Estimated by a model fitted to DFT

Q: What does surrogate r2SCAN+rVV10 give for MoP(0001) [P-6m2]/LaRu2(100) [Fd-3m]?
A: The work of separation is 4.06 J/m².

Q: What does surrogate r2SCAN+rVV10 give for rutile-type MgF2(100) with a CuAu(101) overlayer (remark: this method failed a lab check: a work of adhesion's change between two substrates)?
A: The work of separation is 0.39 J/m².

Task: estimate the surrogate r2SCAN+rVV10 result for I4/mmm TaNi2(001) on Cmcm Ca3VN3(001) (remark: this method failed a lab check: work of separation).
Answer: work of separation 2.69 J/m²

Task: estimate the surrogate r2SCAN+rVV10 result for Pb(100) [Fm-3m]/SrCl2(111) [Fm-3m] (remark: this method failed a lab check: work of separation).
Answer: work of separation 0.21 J/m²

Q: What does surrogate r2SCAN+rVV10 give for Cmcm YGe3(010) on F-43m AlP(110) (remark: this method failed a lab check: work of separation)?
A: The work of separation is 1.58 J/m².

Task: estimate the surrogate r2SCAN+rVV10 result for CoB(210) [Pnma]/ZrAl3(001) [I4/mmm].
Answer: work of separation 3.91 J/m²

Q: What does surrogate r2SCAN+rVV10 give for ZnTe(110) [F-43m]/CuGaS2(110) [I-42d]?
A: The work of separation is 0.36 J/m².

Task: estimate the surrogate r2SCAN+rVV10 result for LaLuO3(001) [Pnma]/SrSnO3(001) [Pnma].
Answer: work of separation 2.92 J/m²

Q: What does surrogate r2SCAN+rVV10 give for Ti3AlC(100) [Pm-3m]/ZnTe(110) [F-43m] (remark: this method failed a lab check: work of separation)?
A: The work of separation is 1.51 J/m².

Q: What does surrogate r2SCAN+rVV10 give for MoP2(010) [Cmc21]/Zn(0001) [P63/mmc]?
A: The work of separation is 1.03 J/m².

Task: estimate the surrogate r2SCAN+rVV10 result for CaPtF6(01-12) [R-3]/LiCoO2(0001) [R-3m].
Answer: work of separation 1.23 J/m²

Q: What does surrogate r2SCAN+rVV10 give for InAs(110) [F-43m]/AgCoO2(10-10) [P63/mmc]?
A: The work of separation is 0.8 J/m².

Q: What does surrogate r2SCAN+rVV10 give for C2/m Hf2Te(100) on R-3m Bi2Te3(0001) (remark: this method failed a lab check: work of separation)?
A: The work of separation is 0.97 J/m².

Task: estimate the surrogate r2SCAN+rVV10 result for Li(111) [Im-3m]/Li2Se(111) [Fm-3m] (remark: this method failed a lab check: work of separation).
Answer: work of separation 0.54 J/m²

Q: What does surrogate r2SCAN+rVV10 give for Si2N2O(100) [Cmc21]/Sb2Te2Se(0001) [R-3m]?
A: The work of separation is 0.73 J/m².

Task: estimate the surrogate r2SCAN+rVV10 result for KMgF3(110) [Pm-3m]/Bi2S3(100) [Pnma].
Answer: work of separation 0.45 J/m²